Estimates, from a fitted model

Each compound, then its ML-estimated lattice constant a [Å]
Bi4H4INSe6 (P6/mmm): 6.153
Rb2NaSc0.99Mn0.01F6 (Fm-3m): 9.27
Mg2B2MnRh5 (P4/mbm): 9.25
Pr4CdIr0.03Pt0.97 (F-43m): 14.53
PdTe0.54Bi0.46 (P63/mmc): 4.840
Zn2GeSnAs4 (I-4): 5.719
In8Ni4Ge (Fd-3m): 8.98
CeSb2Pd2 (P4/nmm): 4.519
Pr2Au2Cd (P4/mbm): 7.98
CrF4Li (P3121): 5.094
V3Pd29Si4B10 (P4/nmm): 8.73
TmAlF (P-62m): 4.682
Co10V10Al40Mn40 (Fm-3m): 4.711
Ba1.92Sr0.08CaOsO6 (Fm-3m): 8.67
Al0.05La0.95N0.94 (Fm-3m): 6.53
LiReSe2F4 (P-421m): 6.65
Mn0.08NbV1.92Sn (Pm-3n): 5.806
Gd4IrHg (F-43m): 12.18
Si4Ag4Mo4Pb4ClO28 (I4/m): 9.11
K6ZrBeF12 (I41/amd): 8.83
NbBTa2 (Fm-3m): 5.957
BaMo(BO3)2 (R-3): 5.288
Li3Si3Te2 (P42/nnm): 5.814
Tb3AsN0.4Al0.6 (Pm-3m): 5.379